Machine-learning estimates, not calculations

When Se in place of one O atom beside Mg replacing a Hf atom in monoclinic HfO2 is calculated with ML-estimated HSE06 (remark: shallow levels aren't counted), the +6/+4 level, VBM-referenced is 0.49 eV. We ran estimated HSE06 on a complex of substitutional beryllium on the aluminum sublattice and a chromium interstitial in sapphire (Al2O3) (remark: shallow levels aren't counted) and found that its energy of the -1/-2 transition above the valence band top is 8 eV. When Li in place of one Ti atom next to a Cl interstitial in rutile TiO2 is calculated with ML-estimated HSE06 (remark: shallow levels aren't counted), the 0/-2 thermodynamic level (from VBM) is 0.91 eV. When Al on Si's site next to Zn on Si's site in HfSiO4 in I41/amd is calculated with surrogate HSE06 (remark: shallow levels aren't counted), the -1/-2 ionization level above the VBM is 1.71 eV. When a silicon vacancy paired with interstitial cobalt in silicon is calculated with surrogate HSE06 (remark: shallow levels aren't counted), the (0/-1) level measured from the valence band maximum is 0.68 eV. When an interstitial Li atom and a vacant N site on neighbouring sites in wurtzite AlN is calculated with ML-estimated HSE06 (remark: shallow levels aren't counted), the transition level for +1/0 relative to the VBM is 3.55 eV. When the Be_Zr-N_i pair in m-ZrO2 is calculated with ML-estimated HSE06 (remark: shallow levels aren't counted), the transition level above valence band (0/-1) is 2.81 eV. We ran surrogate HSE06 on the 1NN complex of Sn substituting for Si with the Cd_Si substitutional defect in alpha-quartz SiO2 in P3221 (remark: shallow levels aren't counted) and found that its transition level above valence band (-1/-2) is 3.06 eV.